RaCdS₂O₈ (C2/m) / ML-r2SCAN / distance to the next conduction band 1.98 eV
Cs2CoAgH6 (P-3m1) / ML-r2SCAN / distance to the next conduction band 0.28 eV
Ac₂O₃ (Ia3̄) / ML-r2SCAN / distance to the next conduction band 1.03 eV
K₃RbFr₂F₆ (C2/m) / ML-r2SCAN / distance to the next conduction band 1.48 eV
GeIrTe (Pbca) / ML-r2SCAN / distance to the next conduction band 0.00 eV
Ba2MnTeSe2 (P-1) / ML-r2SCAN+rVV10 / distance to the next conduction band 0.40 eV
ZnSr₂SbP (Ibam) / ML-r2SCAN+rVV10 / distance to the next conduction band 0.10 eV
SbClO₄ (P2₁/c) / ML-r2SCAN / distance to the next conduction band 0.18 eV